# Predictions of a model fitted to DFT for real and hypothetical materials (not first-principles results)

[ML-r2SCAN] CoBa₂Mg₃ in Ibam, orthorhombic: sunlight absorbed by an opaque piece = 40.2 %
[ML-r2SCAN] MgSn₄Ag in I4/mcm, tetragonal: sunlight absorbed by an opaque piece = 22.9 %
[ML-r2SCAN] Au₂PdGe in P4/mmm, tetragonal: sunlight absorbed by an opaque piece = 35.8 %
[ML-r2SCAN] Rh₃Ga₁₃Cr₂Ca₁₀Ba in Amm2, orthorhombic: sunlight absorbed by an opaque piece = 42.7 %
[ML-r2SCAN] RhPt₂Ge in Pmmn, orthorhombic: sunlight absorbed by an opaque piece = 36.9 %
[ML-r2SCAN] PtHg₂Se₄ in I4/mmm, tetragonal: sunlight absorbed by an opaque piece = 57.4 %
[ML-r2SCAN] GaCdZn₂ in P4/mmm, tetragonal: sunlight absorbed by an opaque piece = 10.7 %
[ML-r2SCAN] Mg₆Al₂Ga₄B₃Pt₁₂ in P4/nmm, tetragonal: sunlight absorbed by an opaque piece = 37.0 %